- BiNbO4 [P3, #143]: ML-r2SCAN electronic permittivity by r2SCAN 5.28
- Ag3Sc3ZrS8 [R-3m, #166], neutral missing Sc atom, Sc-rich: ML-r2SCAN formation energy 7.84 eV
- Rb3Tl3CaBr8 [R-3m]: ML-HSE06 estimated band gap 4.43 eV
- GaAlSeS [P3m1, #156]: ML-r2SCAN+rVV10 estimated band gap 1.72 eV
- cubic C(100)/RbPrSe2(10-11) heterointerface: ML-r2SCAN+rVV10 with HSE06 band edges (remark: 4f levels left out) valence offset (film less substrate) -0.11 eV
- CaZrO3/NaSbO3 on K0.5Na0.5Ta0.25Nb0.75O3(001): an ML model of a dielectric-dependent hybrid+SOC (remark: this method failed a lab check) electron barrier from the first layer into the second -3.50 eV
- Sr3TeTi2O9 [P-3m1, #164], (10-10) surface, from the bulk band edges: ML-HSE06 ionization potential 4.87 eV
- Cu3VS4 [P-43m, #215], Mn on the Cu site: ML-r2SCAN with HSE06 band edges (remark: further charges may be stable) transition level above valence band (+1/0) 0.72 eV
- Pt, isolated Te solute atom: ML-r2SCAN heat of solution from its element 0.65 eV
- RhGaGe [Imm2, #44], (011) surface: ML-BEEF-vdW, on RPBE's structures adsorption energy of H by BEEF-vdW -0.02 eV
- LaAmSc2O6 [I-4m2], Pm on La's site: an ML model of the study of a defect (r2SCAN, against HSE06's band edges) (remark: further charges may be stable) defect's formation energy in mid-gap, under the growth that favours it 0.00 eV
- amorphous Pd31Ga26Zn22Sn21 oxide: ML-r2SCAN+rVV10 (remark: a learned potential made the glass) Young's modulus 101 GPa
- Cd5SeS4 [R3m, #160], Na on the Cd site, at the allowed chemical potentials that minimize its formation energy: ML-r2SCAN+rVV10 with HSE06 band edges (remark: further charges may be stable) formation energy with Fermi level in mid gap 0.56 eV
- P impurity in HCP Co at T = 700 K: ML-r2SCAN free energy of segregation to grain boundaries -0.78 eV
- Pb2CP2O6Cl2·5H2O [P-1, #2]: ML-DD-r2SCANH with spin-orbit coupling estimated band gap 6.94 eV
- melt-quenched amorphous SiCaOxNy (Si:Ca = 86:14, O:N = 63:37): ML-r2SCAN (remark: a learned potential made the glass) static dielectric constant 6.99
- Ti3B2C2 [R-3m]: ML-r2SCAN resistivity at 300 K 11.8 μΩ cm
- SrSSi4 [I-4m2, #119]: ML-r2SCAN bulk modulus 71 GPa
- Ti2Rh3Zn [P-3m1, #164], (0001) surface: ML-r2SCAN surface energy 1.90 J/m2
- Ca(110)/RbBr(110): ML-r2SCAN+rVV10 with HSE06 band edges (remark: this method failed a lab check) electron barrier 0.40 eV
- NbRhB2 [Pnma, #62], (001) surface: ML-PBEsol work function 4.79 eV
- CaSiF6 [C2]: ML-r2SCAN static dielectric constant 4.62
- melt-quenched amorphous Ge0.17As0.11Se0.72: ML-r2SCAN+D3 (remark: a learned potential made the glass) formation energy -0.09 eV/atom
- BaAu11Al [C2/m]: ML-r2SCAN plasma frequency 4.61 eV